These calculated values have been blurred a little, so none is exact

crystal & symmetry & case & theory & remark & result \\
\hline
tetragonal tin monoxide & - & interstitial sulfur diffusion, net charge 0 & approximate DFT (r2SCAN) & - & barrier to migration along the (0 0 1) plane 1.12 eV \\
zinc-blende GaAs & F-43m & C on As's site next to a vacancy of As & approximate hybrid DFT (HSE06) & v_As can rearrange into a lower defect & binding energy (Fermi energy at the conduction band edge, isolated defects minus complex) -0.14 eV \\
c-indium oxide & - & silicon–vacancy complex (Si_In–V_O) & approximate hybrid DFT (HSE06) & - & binding energy (neutral defects, isolated defects minus complex) 0.8 eV \\
wurtzite gallium nitride & P63mc, hexagonal & zinc–hydrogen complex (Zn_Ga–H_i) & approximate hybrid DFT (HSE06) & - & binding energy (Fermi energy at the conduction band edge, isolated defects minus complex) 0.74 eV \\
alpha-quartz SiO2 & P3221 & F on O's site next to Mg on Si's site & approximate hybrid DFT (HSE06) & the host may rearrange around F_O–Mg_Si(+1) & E(0/1+) - E_VBM 1.67 eV \\
m-hafnium oxide & - & tin–copper complex (Sn_Hf–Cu_i) & approximate hybrid DFT (HSE06) & some electrons of Sn_Hf–Cu_i(-3) may be the host's own; the host may rearrange around Sn_Hf–Cu_i(-3) & E(3-/1-) - E_VBM 5.36 eV \\
Si & Fd-3m & Fe migration by the interstitial mechanism, diamond-cubic, charge 0, unpaired electrons: 2 & approximate DFT (r2SCAN) & - & migration barrier in all three dimensions 0.81 eV \\
β-silicon carbide & - & vacancy–vacancy complex (V_C–V_Si) & approximate hybrid DFT (HSE06) & v_Si can rearrange into a lower defect & binding energy ((V_C-V_Si) (q = 0) from V_C (q = +1) + V_Si (q = -1), isolated defects minus complex) 3.98 eV \\
HfZrO4 & Pc & Mg on Hf's site next to Si on Hf's site, an ordered alloy & approximate hybrid DFT (HSE06) & - & binding energy ((Mg_Hf-Si_Hf) (q = -2) from Mg_Hf (q = -2) + Si_Hf (q = 0), isolated defects minus complex) 0.8 eV \\
sphalerite-type cadmium telluride & - & arsenic–gallium complex (As_Te–Ga_Cd) & approximate hybrid DFT (HSE06) & - & binding energy (neutral defects, isolated defects minus complex) 1.74 eV \\
β-silicon nitride & - & carbon–germanium complex (C_Si–Ge_Si) & approximate hybrid DFT (HSE06) & the host may rearrange around C_Si–Ge_Si(-4); some electrons of C_Si–Ge_Si(-4) may be the host's own; C_Si–Ge_Si(-4) may not be converged & E(4-/2-) - E_VBM 4.92 eV \\
m-zirconia & - & aluminum–aluminum complex (Al_Zr–Al_Zr) & approximate hybrid DFT (HSE06) & the host may rearrange around Al_Zr–Al_Zr(+1); a lower state of Al_Zr–Al_Zr(+1) may be missing; the host may rearrange around Al_Zr(+1) & binding energy ((Al_Zr-Al_Zr) (q = +1) from Al_Zr (q = 0) + Al_Zr (q = +1), isolated defects minus complex) 1.82 eV \\
2H-aluminum nitride & - & silicon–yttrium complex (Si_Al–Y_Al) & approximate hybrid DFT (HSE06) & - & binding energy (Fermi energy at the conduction band edge, isolated defects minus complex) 0.34 eV \\
C54 titanium disilicide & - & phosphorus–vacancy pair moving on the silicon sublattice & approximate DFT (r2SCAN) & - & migration energy (E_m) parallel to [1 0 0] 0.36 eV \\
BN & F-43m & interstitial H next to interstitial H & approximate hybrid DFT (HSE06) & - & binding energy ((H_i-H_i) (q = +2) from H_i (q = +1) + H_i (q = +1), isolated defects minus complex) -0.57 eV \\
sapphire (alumina) & - & vacancy–vacancy complex (V_Al–V_O) & approximate hybrid DFT (HSE06) & v_Al can rearrange into a lower defect & binding energy (Fermi energy at mid-gap, isolated defects minus complex) 2.49 eV \\